Estimates from a network trained on simulations for materials that may not exist.

Calculations on YAlO$_{3}$ (110) [Pnma] with an Al (100) [Fm$\bar{3}$m] overlayer with ML-r2SCAN+rVV10 with HSE06 band edges (remark: this method failed a lab check) yield an n-type SBH of 2.6 eV.

Calculations on (Y,Mg)O$_{x}$-inserted amorphous SiO$_{2}$/HfO$_{2}$ (inserted cations: 75% Y, 25% Mg) with ML-DFT-r2SCAN (remark: a learned potential made the glass; this method failed a lab check; the HfO2 is largely crystalline) yield a change in threshold voltage of -0.39 V.

With ML-r2SCAN+U, we obtain for the (20-1) surface of K2Mn3O4 [C2/c] (from the bulk band edges) an ionization energy of 2.7 eV.

With ML-DFT-r2SCAN, we obtain for Mo$_{3}$O$_{25}$S$_{2}$Zn$_{10}$ [C2/c, #15] an enthalpy of formation of -1.7 eV per atom.

With ML-DFT-r2SCAN, we obtain for a crystalline Hf$_{3}$Ti electrode on amorphous Al$_{2}$O$_{3}$, interfacial oxygen 7 nm⁻² (remark: a learned potential made the glass) a W$_{sep}$ (unrelaxed) of 2.4 J/m².

With an ML model of a learned potential, we obtain for Te$_{0.71}$Ge$_{0.16}$Ta$_{0.13}$ glass a density (d) of 5.5 g/cm³.

Calculations on interstitial H in KTaO2 [P63/mmc] with ML-DFT-HSE06 (remark: further charges may be stable) yield a (+1/0) donor level above the valence band of 1.3 eV.

Calculations on the (001) surface of Mg5TiIn2 [Amm2] with ML-DFT-r2SCAN yield a work function of 3.8 eV.